Estimates, from a fitted model

Columns: ML-estimated highest optical mode frequency [cm⁻¹]; ML-estimated bulk modulus [GPa]; ML-estimated heat of formation [eV per atom]; ML-estimated Debye temperature θ_D [K]; ML-estimated polycrystalline shear modulus [GPa]
Zn4P7: 470, 65, -0.38, 410, 41
Ni1.8Mg0.2GeO4: 780, 195, -1.72, 580, 79
RuBaF₆: 630, 43.2, -2.86, 280, 22
KAlH₂CO₅: 3000, 41.4, -2.06, 480, 29
Nd₂C₃SeO₁₂: 1500, 83, -2.13, 380, 32
KBS₂O₈: 1400, 23.3, -1.90, 360, 17
Cr2Fe4Bi4P2O21: 1000, 89, -1.87, 350, 40
GdSb₀.₈₅As₀.₁₅: 170, 64, -1.29, 230, 39
Tm₂MgS₄: 350, 73, -2.15, 280, 26
O3SrZn: 730, 107, -1.96, 380, 45
Ni₃Mg₂Se₂: 320, 82, -0.60, 300, 39
InRbBr₃: 200, 15.2, -1.41, 130, 6.6
Cr₅AgSe₈: 300, 74, -0.65, 230, 27
AgS₂ (Pa-3, cubic): 490, 63, -0.09, 240, 17
FeLiC₂N₂: 1900, 42.1, -0.11, 420, 27
Sc2MgIrO6: 720, 185, -2.81, 510, 72
SbInRh: 200, 116, -0.46, 250, 44
LiSiNTe: 980, 52, -0.81, 300, 28
Nb₁.₉₈V₀.₀₂Se₃: 330, 86, -0.99, 240, 46
In₀.₆₁Ga₀.₃₉Sb: 210, 51, -0.16, 220, 26
AlOH: 1800, 68, -2.04, 700, 52
PH₈Y₄Cl: 1400, 68, -1.03, 470, 47
AgTlF₃: 390, 46.1, -1.59, 150, 10
MgO₄Sc₂: 660, 166, -3.69, 680, 79
Zn₂SbHO₅: 2100, 109, -1.64, 410, 49
GaTl₃S₃: 350, 21.6, -0.54, 140, 11
Sr1.95Ba0.05I2O: 370, 26.7, -2.44, 160, 12
PPd₂: 350, 151, -0.52, 200, 23
SnKBr₃: 160, 15.7, -1.31, 140, 7.4
Ho₀.₈La₀.₂Te₁.₉₅: 160, 60, -1.35, 210, 28
LiH₂INi (Pm-3m, cubic): 1300, 33.2, -0.49, 240, 18
FeSrH₄: 1700, 49.7, -0.39, 410, 32